Estimates, from a fitted model

# ML-estimated rigidity [gigapascals]; ML-estimated thermal conductivity [W/m·K]
Cl₅Br: 4.10 0.97
BaRbF₃: 17.4 1.89
AsTiV: 75 9.4
PbV₂O₇: 26.1 2.32
NbSiNi: 109 11.1
Ba0.92Ni4Sb6.79Ge5.21 (Im-3): 47.8 13.1
NbN2: 198 31.4
Ti₃Si₀.₂Ge₀.₈C₂ (No. 194): 133 34.1